Predictions of a model fitted to DFT for known or invented materials (not first-principles results)

Crystal	Space group	System	Theory	Remark	Transition level above valence band (+1/0) [eV]
AgCd2AlO4	I-42m	terbium on the cadmium site	ML-hybrid DFT (HSE06)	further charges may be stable; 4f levels left out	1.33
RhBiSe	P213	silver on the selenium site	ML-hybrid DFT (HSE06)	further charges may be stable	0.24
BaMg2As2	Pnma	aluminum on the magnesium site	ML-r2SCAN+rVV10 with HSE06 band edges	further charges may be stable	1.54
CaAl2Ge2O8	P-1	aluminum-on-germanium antisite	ML-DD-RSH-CAM	further charges may be stable	1.95